Predictions of a model fitted to DFT (not first-principles results).

LiNiPdF6 (#18) by ML-r²SCAN+U -> shear modulus μ 31.2 GPa
MgAl2O4(100) (Fd-3m) covered by Au(111) (Fm-3m) by ML-r²SCAN+rVV10 (remark: this method failed a lab check) -> W_sep 0.91 J/m²